Rough figures, taken from calculations and perturbed at random.

Density functional theory with approximate r2SCAN puts the activation barrier for 3D migration (upper bound) for interstitial Ta diffusion in zircon-type HfO₄Si (2+ charge state, unpaired electrons: 1) at 2.49 eV.
The approximate r2SCAN functional places the upper bound to the energy barrier for 2D migration in the (1 0 0) plane for Ta migration by the interstitial mechanism in Al2O3 (C2/m, θ-phase, charge +5) (remark: r2SCAN's barrier changed by +0.77 eV from the smaller supercell to the larger, so it may not be converged in the cell's size; In r2SCAN a form with the displaced host atom further from the guest, or the host further rearranged, lies up to 0.3 eV below the lowest compact form; The r2SCAN search in 240 sites also met a path whose top is at only about 2.1 eV) at 2.88 eV.
Modelling interstitial Cr diffusion in wurtzite GaN (3+ charge state, unpaired electrons: 3) with approximate r2SCAN, one finds that the activation barrier for 3D migration (upper bound) is 2.19 eV.
For interstitial O diffusion in β-N₄Si₃ (neutral charge state), we find the approximate r2SCAN activation barrier for 3D migration (upper bound) to be about 1.0 eV.
If approximate r2SCAN is used for Ar migration by the interstitial mechanism in HfO2 (Pca21, polar orthorhombic, charge 0), the resulting upper bound to the energy barrier for 2D migration in the (0 1 0) plane is 2.1 eV.
In this work, the activation barrier for 3D migration (upper bound) for Cl migration by the interstitial mechanism in SnO2 (P42/mnm, rutile, charge -1) at the approximate r2SCAN level is about 1.23 eV.
[approximate r2SCAN] The activation barrier for 3D migration (upper bound) for diffusion of O-site S via O vacancies in monoclinic O₂Zr (2+ charge state) is about 2.65 eV.
Within approximate r2SCAN, the activation barrier for 3D migration (upper bound) for interstitial Sn diffusion in ordered crystalline GaInO₄Zn (2+ charge state) (remark: r2SCAN's barrier changed by -0.48 eV from the smaller supercell to the larger, so it may not be converged in the cell's size; In r2SCAN a form with the displaced host atom further from the guest, or the host further rearranged, lies up to 0.3 eV below the lowest compact form) comes to 1.6 eV.
[approximate r2SCAN] The upper bound to the energy barrier for 2D migration in the (2 0 1̄) plane for interstitial Cu diffusion in θ-Al₂O₃ (1+ charge state) is 2.10 eV.
The activation barrier for 3D migration (upper bound) that approximate r2SCAN assigns to interstitial Al diffusion in α-quartz O₂Si (3+ charge state) is 1.41 eV.
The activation barrier for 3D migration (upper bound) obtained with approximate r2SCAN for interstitial Si diffusion in ordered crystalline GaInO₄Zn (4+ charge state) (remark: In r2SCAN a form with the displaced host atom further from the guest, or the host further rearranged, lies up to 0.4 eV below the lowest compact form) is about 3.31 eV.
The predicted upper bound to the energy barrier for 2D migration in the (2 0 1̄) plane for interstitial Br diffusion in β-Ga₂O₃ (1+ charge state), using approximate r2SCAN, is 2.17 eV.
We consider Ca migration by the interstitial mechanism in HfZrO4 (Pc, ordered ferroelectric, charge +2) (remark: r2SCAN's barrier changed by +0.34 eV from the smaller supercell to the larger, so it may not be converged in the cell's size), for which the approximate r2SCAN activation barrier for 3D migration (upper bound) is 2.54 eV.
Here the activation barrier for 3D migration (upper bound) for diffusion of Al-site Sn via Al vacancies in corundum Al₂O₃ (2- charge state) (remark: 1 of the search's elastic bands or relaxations gave no result, which could hide a lower path) is given by approximate r2SCAN as about 2.90 eV.
Density functional theory with approximate r2SCAN puts the activation barrier for 3D migration (upper bound) for interstitial H diffusion in orthorhombic NiSi at 0.17 eV.
Method: approximate r2SCAN; property: activation barrier for 3D migration (upper bound); structure: interstitial Fe diffusion in θ-Al₂O₃ (1+ charge state, unpaired electrons: 3); value: 2.2 eV.
Within the approximate r2SCAN approximation, the upper bound to the energy barrier for 2D migration in the (0 0 1) plane for P migration by the vacancy mechanism in TiSi2 (Fddd, C54, on Si's site, paired with a vacancy of Si) takes the value about 0.94 eV.
